Estimated by a model fitted to DFT

CuAu-type As$_2$GaIn, Zr dopant on an In site paired with a Mg dopant on an In site (ZrIn–MgIn), alloy with ordered site occupancy
functional: surrogate HSE06
complex binding energy (energy cost of separating the pair) for neutral pair from neutral constituents: 0.88 eV